Values estimated by a neural network for known or invented materials (not first-principles results)

Ba6MnBi3F8 (Pbam), (012) surface; ML-r2SCAN+rVV10; VBM depth below vacuum: 2.71 eV
NbO11Ta3Tl2 (11-1) surface (C2/c); ML-r²SCAN; VBM depth below vacuum: 6.60 eV
CaFe2O4-type strontium scandate (001) surface; ML-r2SCAN+rVV10; VBM depth below vacuum: 5.51 eV
B2KO6RaY (10-17) surface (R3m); ML-r²SCAN; VBM depth below vacuum: 4.28 eV
AgCuGa2S2Te2 (001) surface (C2); ML-r²SCAN; VBM depth below vacuum: 5.36 eV
Ge3TiO8 (Immm), (010) surface; ML-r²SCAN; VBM depth below vacuum: 8.10 eV
Ca11NiO16Sr4 (112) surface (I4/mmm); ML-r²SCAN; VBM depth below vacuum: 3.24 eV
Na2CaP2O7 (P-1), (01-1) surface; ML-r²SCAN; VBM depth below vacuum: 6.31 eV
LiO2Tl (0001) surface (P-3m1); ML-r2SCAN+rVV10; VBM depth below vacuum: 6.57 eV
Li2Se4SnZn (001) surface (I-42m); ML-r²SCAN; VBM depth below vacuum: 4.89 eV
BaBr3I3NaRh (100) surface (I-4); ML-r2SCAN+rVV10; VBM depth below vacuum: 6.26 eV
PbPr2S4 (I-42d), (100) surface; ML-r2SCAN+rVV10 (remark: 4f levels left out); VBM depth below vacuum: 5.06 eV